Estimates for ideal, clean interfaces

| compound | functional | remark | W$_{sep}$ [J/m²] |
|---|---|---|---|
| LaGa$_2$(0001) on top of TiSb$_2$(110) | surrogate r2SCAN+rVV10 | - | 2.15 |
| RbLuO$_2$(0001) on top of YPO$_4$(110) | surrogate r2SCAN+rVV10 | - | 0.26 |
| Hf$_3$Te$_2$(001) on top of CuGaO$_2$(01$\bar{1}$2) | surrogate r2SCAN+rVV10 | this method failed a lab check: work of separation | 0.44 |
| Rh(111)/Hf-terminated aluminium diboride-structured HfB$_2$(0001) stack | surrogate r2SCAN+rVV10 | this method has passed no lab check, and failed one on pairs that react | 6.13 |
| P4/mmm CuAu(110) on P6/mmm MgB2(10-11) | surrogate r2SCAN+rVV10 | - | 2.36 |
| CrO$_2$(100) on top of Ti$_3$AlC(100) | surrogate r2SCAN+rVV10 | - | 3.91 |
| PtGe$_2$(110) on top of δ-NbN(100) | surrogate r2SCAN+rVV10 | - | 1.42 |
| LiZn(110) on top of Ir$_3$Ge$_7$(110) | surrogate r2SCAN+rVV10 | - | 2.44 |
| CuS(0001) on top of IrGe$_4$(10$\bar{1}$1) | surrogate r2SCAN+rVV10 | - | 1.47 |
| Bi$_3$Se$_4$(0001) on top of PtCoO$_2$(0001) | surrogate r2SCAN+rVV10 | - | 3.15 |
| CrSi$_2$(10$\bar{1}$0) on top of ZrCoBi(110) | surrogate r2SCAN+rVV10 | - | 3.4 |
| Ti$_2$GaC(0001) on top of LiPd(10$\bar{1}$1) | surrogate r2SCAN+rVV10 | - | 3.44 |
| NbSi$_2$(0001) on top of ScSb(100) | surrogate r2SCAN+rVV10 | - | 2.09 |
| Ag(110) on top of Sr$_4$P$_2$O(001) | surrogate r2SCAN+rVV10 | this method failed a lab check: work of separation | 1.14 |
| K$_3$AuO(110) on top of Sr$_3$GeO(100) | surrogate r2SCAN+rVV10 | - | 1.39 |
| tetragonal MoO$_2$(100) on top of TlBr(110) | surrogate r2SCAN+rVV10 | this method failed a lab check: work of separation | 0.34 |
| HoTl(111) on top of SnS$_2$(0001) | surrogate r2SCAN+rVV10 | this method failed a lab check: work of separation | 2.69 |
| P63/mmc La(0001) on R-3 MgTiO3(0001) | surrogate r2SCAN+rVV10 | this method failed a lab check: work of separation | 1.68 |
| YNi$_2$(111) on top of SrSe(100) | surrogate r2SCAN+rVV10 | this method failed a lab check: work of separation | 1.21 |
| I4/mmm Y2BiO2(101) on P21/m HfS3(001) | surrogate r2SCAN+rVV10 | this method failed a lab check: work of separation | 0.92 |
| CaCN$_2$(01$\bar{1}$2) on top of CaGeN$_2$(100) | surrogate r2SCAN+rVV10 | - | 1.38 |
| Lu(10$\bar{1}$1) on top of RbCaF$_3$(110) | surrogate r2SCAN+rVV10 | this method failed a lab check: work of separation | 1.28 |
| VN(100) on top of FeRh(100) | surrogate r2SCAN+rVV10 | - | 4.9 |
| SnO$_2$(100) on top of Sr$_2$ZnN$_2$(001) | surrogate r2SCAN+rVV10 | - | 1 |
| Co$_2$FeAl(111) on top of Ag(111) | surrogate r2SCAN+rVV10 | - | 2.63 |
| BaMoO$_3$(111) on top of ScB$_2$(0001) | surrogate r2SCAN+rVV10 | - | 5.92 |
| Ti$_3$AlC(111) on top of WC(10$\bar{1}$1) | surrogate r2SCAN+rVV10 | - | 4.79 |
| Pm-3m YB6(110) on Fddd Sc2S3(001) | surrogate r2SCAN+rVV10 | this method failed a lab check: work of separation | 1.25 |
| Ta$_2$C(01$\bar{1}$1) on top of Cu(111) | surrogate r2SCAN+rVV10 | - | 3.4 |
| NdZn(110) on top of V(100) | surrogate r2SCAN+rVV10 | - | 2.94 |
| GaTe(20$\bar{1}$) on top of cubic CdSe(100) | surrogate r2SCAN+rVV10 | - | 0.23 |
| LuPd(110) on top of ZrGe(110) | surrogate r2SCAN+rVV10 | - | 2.23 |